Machine-learning estimates, not calculations

| Formula | Space group | System | Theory | Result |
|---|---|---|---|---|
| monoclinic HfO2 | - | complex of one Lu atom in place of a host Hf atom and a single N interstitial at nearest-neighbour separation | ML-estimated HSE06 | charge-neutral pair binding energy 2.58 eV |
| anatase TiO2 | - | substitutional Y on the Ti site next to the Ga_Ti substitutional defect | surrogate HSE06 | binding energy, neutral complex from neutral partners 0.71 eV |
| crystalline InGaZnO4, with Ga and Zn ordered in rows | - | single Cd atom replacing Ga next to Be on the In sublattice | ML-predicted HSE06 | complex binding energy, Be_In(0) + Cd_Ga(-1) → Be_In–Cd_Ga(-1) 0.4 eV |
| HfZrO4 | Pc | Sc on Zr's site next to interstitial Na, an ordered alloy | ML-estimated HSE06 | binding energy when E_F lies at mid-gap 0.4 eV |
| cubic In2O3 | - | Y occupying one In site with a single Ta atom replacing In as its nearest neighbour | estimated HSE06 | complex binding energy for total charge +2 0.12 eV |
| h-BN | - | La on B's site next to Nb on B's site | estimated HSE06 | complex binding energy with E_F at the valence band's top -0.47 eV |
| 4H-SiC | - | S on C's site next to interstitial Cr | surrogate HSE06 | binding energy of the pair in charge state 0 1.19 eV |
| orthorhombic Si2N2O | - | Li replacing a Si atom paired with substitutional Te on the N sublattice | ML-estimated HSE06 | binding energy (positive if they attract) (Li_Si(-3) + Te_N(+1) → Li_Si–Te_N(-2)) 3.38 eV |